Estimates, from a fitted model

# ML-estimated band-gap energy [eV]
CuO4Tm2 (space group I4/mmm) 1.7
ScTe3Y 0.56
Ba11Cu2S8Se6Sn 2.2
CuInLa3Se7 1.8
Li0.9Na0.1Cl 8.8
K2Mn0.04V0.96CuS4 1.7
FeH6C4S6 (space group P21/c) 2.6
InKSe6Sn2 1.8